Task: estimate the ML model of the study of a defect (r²SCAN, against HSE06's band edges) result for Si at the vanadium position (Si_V) in silver metavanadate (space group Cm) (remark: further charges may be stable).
Answer: formation energy of the defect with the Fermi level at mid-gap, under growth conditions that favour it 1.9 eV

Q: What does ML-r²SCAN+rVV10 with HSE06 band edges give for Zn(0001) on ThO2(111) (fluorite structure)?
A: The n-type SBH is 2.4 eV.

Q: What does ML-r²SCAN+D3 give for Sb–S glass (37 at.% Sb and 63 at.% S) (remark: a learned potential made the glass)?
A: The per-atom formation energy is -0.2 eV/atom.

Task: estimate the ML-r²SCAN result for the scandium nickel phosphide ScNi2P2 (space group I4/mmm).
Answer: electrical resistivity at 300 K 17 uOhm cm